Surrogate-model predictions

ML-HSE predicts that a C–Cl defect pair (CHf–ClO) in hafnon (HfO4Si) has a binding energy (positive if they attract) (C_Hf(-2) + Cl_O(+1) → C_Hf–Cl_O(-1)) of 2.66 eV.

estimated HSE predicts that a vacancy–Fe defect pair (V_N–Fe_i) in BN (space group F-43m) has a binding energy (positive if they attract) (v_N(0) + Fe_i(0) → v_N–Fe_i(0)) of 4.34 eV.

surrogate HSE gives S on O's site next to Y on Sc's site in cubic Sc2O3 (space group Ia-3) a binding energy (positive if they attract) (S_O(+4) + Y_Sc(0) → S_O–Y_Sc(+4)) of 0.19 eV.

ML-estimated HSE gives a B–Zn defect pair (BGe–ZnGe) in Ge a binding energy (positive if they attract) (B_Ge(-1) + Zn_Ge(-2) → B_Ge–Zn_Ge(-3)) of -0.6 eV.

estimated HSE gives a Mn–Si defect pair (MnAl–SiAl) in AlN a binding energy (positive if they attract) (Mn_Al(+1) + Si_Al(+1) → Mn_Al–Si_Al(+2)) of -0.41 eV.

ML-HSE gives an Al–Na defect pair (AlSi–NaSi) in beta-N4Si3 (space group P6_3/m) a binding energy (positive if they attract) (Al_Si(-1) + Na_Si(-3) → Al_Si–Na_Si(-4)) of -1.77 eV.

estimated HSE gives a Ga–Ti defect pair (GaC–TiSi) in 4H-CSi a binding energy (positive if they attract) (Fermi level at the conduction band's bottom) of 0.24 eV.

ML-estimated HSE gives a La–Na defect pair (La_Si–Na_i) in Si a binding energy (positive if they attract) (La_Si(+1) + Na_i(+1) → La_Si–Na_i(+2)) of 0.21 eV.

ML-HSE predicts that La on Ga's site next to interstitial N in wurtzite GaN (space group P63mc) has a binding energy (positive if they attract) (La_Ga(0) + N_i(+1) → La_Ga–N_i(+1)) of -0.01 eV.

estimated HSE predicts that a K–Na defect pair (KHf–NaHf) in monoclinic HfO2 (space group P2_1/c) has a binding energy (positive if they attract) (between neutral defects) of 2.25 eV.

surrogate HSE predicts that C on O's site next to interstitial N in β-Ga2O3 (space group C2/m) has a binding energy (positive if they attract) (C_O(0) + N_i(-1) → C_O–N_i(-1)) of 1.28 eV.

ML-HSE predicts that a Be–Sc defect pair (BeIn–ScIn) in cubic In2O3 has a binding energy (positive if they attract) (between neutral defects) of 0.18 eV.

estimated HSE gives an I–Mg defect pair (IO–MgZr) in m-O2Zr a binding energy (positive if they attract) (Fermi level at the host's own trapped hole's level) of 1.77 eV.

ML-estimated HSE predicts that Sn on Ti's site next to interstitial O in rutile TiO2 (space group P42/mnm) has a binding energy (positive if they attract) (Sn_Ti(0) + O_i(0) → Sn_Ti–O_i(0)) of -0.14 eV.

ML-predicted HSE predicts that a Be–Ca defect pair (BeAl–CaAl) in sapphire (Al2O3) has a binding energy (positive if they attract) (Fermi level at the conduction band's bottom) of -0.29 eV.

ML-estimated HSE gives Lu on W's site next to interstitial Be in 2H-WSe2 (space group P63/mmc) a binding energy (positive if they attract) (Fermi level at mid-gap) of 1.93 eV.